This document contains no calculations or measurements, only machine-learned estimates of what each named method would give. Some random noise has been added.

In this work, the best-site segregation energy (interface minus semiconductor interior) for an interstitial Ni atom where NiGe meets Ge(111) (remark: an idealized interface) at the ML-r2SCAN level is -1.75 eV.
ML-HSE06 pair binding energy (energy of the isolated neutral defects minus that of the neutral pair) for an interstitial B atom immediately neighbouring Mo on the Ti sublattice in rutile TiO2: 1.7 eV.
The value we adopt for the ML-r2SCAN dopant segregation energy of the Te_Si substitutional defect at an interface site in the ZrGe/Si(001) stack (remark: an idealized interface) is about -2.0 eV.
The predicted impurity-modified work of separation for a film of La(001) on Hf-ended SrHfO3(101) (orthorhombic perovskite structure) with a sheet density of 3.8e14 B atoms per cm² at the interface (remark: this method failed a lab check: a work of adhesion's change between two substrates), using ML-r2SCAN+rVV10, is about 1.6 J/m2.
The short answer is that the ML-HSE06 neutral-pair binding energy (positive when the pair is more stable than its separate neutral parts) for silicon with Al at an interstitial site sitting right next to one Ta atom in an interstitial position is about 1.2 eV.
What does ML-HSE06 give for the interstitial detachment energy (cost of moving the added interstitial far from the cluster, all species neutral) of the B_i defect added to a single Be4V defect in germanium? 1.7 eV.
Estimated relaxed separation energy per unit area for an overlayer of Al3Sc(111) on Ta2C(01-11) (anti-CdI2 structure) with an amount of C equivalent to 0.62 ML at the buried interface (remark: this method has passed no lab check, and failed one on pairs that react) (ML-r2SCAN+rVV10): 2.99 J/m².
The neutral-state binding energy for one Na atom in place of a host Sn atom with interstitial O as its nearest neighbour in SnO, according to ML-HSE06, is about 0.6 eV.
Result for Ti at an interstitial site directly beside the Ge_Zr substitutional defect in zircon, ZrSiO4, ML-HSE06 level, neutral complex binding energy: 4.08 eV.
At the ML-r2SCAN level, the segregation energy per atom (most stable interface position minus a position inside the semiconductor) for a single In atom replacing Si located at the Si(001)/NiAs2 boundary (remark: an idealized interface) is -1.0 eV.
